Values estimated by a neural network for real and hypothetical materials (not calculations):

Q: What does ML-r²SCAN+rVV10 with HSE06 band edges give for Ag2SiO3(001) [P212121]/Au2O3(010) [Fdd2]?
A: The valence band step from the substrate to the film is 0.21 eV.

Q: What does ML-DD-r²SCANH with spin-orbit coupling give for PaNaS3 in Pm-3m?
A: The predicted bandgap is 2.08 eV.

Q: What does ML-r2SCAN give for In2K2As3 in P21/c?
A: The G-modulus is 15.3 GPa.

Q: What does ML-r2SCAN give for ZrAl2O5 in C2/c?
A: The static relative permittivity is 19.2.

Q: What does ML-r²SCAN+rVV10 give for R-3 CrCl3(0001) on P4mm BaTiO3(110) (remark: this method failed a lab check)?
A: The W_sep is 0.27 J m⁻².

Task: estimate the ML-r²SCAN+rVV10 result for BaAu4Bi2 in I4/mmm.
Answer: bulk modulus B 76 GPa

Task: estimate the ML-r²SCAN+rVV10 result for CdFr4As2 in R-3m (absolute temperature 300 K).
Answer: lattice contribution to thermal conductivity in the isotopically pure limit 0.54 W/m·K

Q: What does ML-r²SCAN+rVV10 with HSE06 band edges give for RbIO3(11-20) [R3m]/BiInO3(100) [Pna21]?
A: The valence band step from the substrate to the film is -0.62 eV.

Q: What does ML-r2SCAN give for the (121) PtPd4Ni3Fe2 surface in P4/m?
A: The E_vac − EF is 4.89 eV.

Task: estimate the ML-r²SCAN+rVV10 result for amorphous Al0.63Si0.37OxNy (N/(N+O) = 0.18) (remark: a learned potential made the glass).
Answer: formation energy E_f -2.72 eV/atom

Q: What does ML-r²SCAN+rVV10 give for CdRb2Cl3F in Immm?
A: The effective hole mass is 1.89 m_0.

Task: estimate the ML-HSE06 + SOC result for the In0.75Al0.25As0.5625P0.4375/In0.1875Al0.8125As0.625Sb0.375 interface on a (001) In0.75Al0.25As substrate (remark: this method failed a lab check).
Answer: valence band step from the second layer to the first layer -0.24 eV